Predictions of a model fitted to DFT for known or invented materials.

With ML-r2SCAN and r2SCAN+rVV10, we obtain for CdBeTe2 (space group Cm, #8) an electronic permittivity of 7.31.
Calculations on GaCu3Bi12O24 (space group C2/c, #15) with ML-r2SCAN and HSE06 yield an electronic permittivity of 6.09.
Calculations on Sr2ZnHgTe4O14 (space group P-4m2) with ML-DFT (r2SCAN) yield an electronic permittivity of 4.33.
With ML-hybrid DFT (HSE06), we obtain for Rb2CdGeTe4 (space group I-42m, #121) an electronic permittivity of 6.25.
Calculations on HgZnSe2 (space group I-42d, #122) with ML-DFT (r2SCAN) yield an electronic permittivity of 9.1.
With ML-DFT (r2SCAN), we obtain for YIn4N5 (space group P6_3mc, #186) an electronic permittivity by r2SCAN of 7.62.
With ML-hybrid DFT (HSE06), we obtain for MgAsO4·Tl2O (space group C2/c, #15) an electronic permittivity of 4.08.
With ML-DFT (r2SCAN), we obtain for KGaO2 (space group C2/c, #15) an electronic permittivity of 2.85.
With ML-r2SCAN+U and HSE06, we obtain for CV(PO4)2 (space group C2, #5) an electronic permittivity of 3.02.
With ML-DFT (r2SCAN), we obtain for melilite-type Er2Be2GeO7 an electronic permittivity of 3.53.
Calculations on Cs2NiTe2 (space group Cm, #8) with ML-r2SCAN and r2SCAN+rVV10 yield an electronic permittivity of 6.24.
Calculations on TlGa(SeO4)2 (space group C2/m, #12) with ML-r2SCANh yield an electronic permittivity of 3.01.
Calculations on Ba3Ga2As4 (space group C2/c, #15) with ML-DFT (r2SCAN) yield an electronic permittivity by r2SCAN of 9.4.
Calculations on Co3(SbO3)2 (space group P21/m) with ML-r2SCAN+U and HSE06 yield an electronic permittivity of 4.78.
With ML-DFT (r2SCAN), we obtain for C32H30N4O10 (space group P-1, #2) an electronic permittivity by r2SCAN of 3.02.
With ML-r2SCAN and HSE06, we obtain for CsPdYF6 (space group Pnma) an electronic permittivity of 2.34.